Surrogate-model predictions

ML-HSE06 run on SrInAlO4 (space group Cmcm), (001) surface, from the bulk band edges finished: E_vac − E_VBM = 6.0 eV
ML-r²SCAN run on Gd3LuO6(10-10) slab (space group R-3, no. 148), from the bulk band edges finished: E_vac − E_VBM = 5.0 eV
ML-HSE06 run on TlNaBr4(100) slab (space group P21/c, no. 14), from the bulk band edges finished: E_vac − E_VBM = 7.8 eV
ML-HSE06 run on ordered Ba1.5Ca1.5Ga2O6(001) slab (space group Cm, no. 8), from the bulk band edges finished: E_vac − E_VBM = 5.8 eV